Properties predicted by machine learning for materials that may not exist.

Calculations on a (111)-oriented orthorhombic LaGe surface (space group Cmcm) with ML-DFT-r2SCAN yield a work function of 3.10 eV.

With ML-DFT-r2SCAN, we obtain for a (010)-oriented orthorhombic Fe<sub>14</sub>CoGe surface (space group Cmmm) a work function of 4.70 eV.